Estimates for ideal, clean interfaces

Formula	Functional	Work per unit area to separate the interface into two free surfaces [J m-2]
LaRh2 (110) (Fd-3m)/SrRuO3 (010) (Pnma) stack	surrogate r2SCAN+rVV10	3.29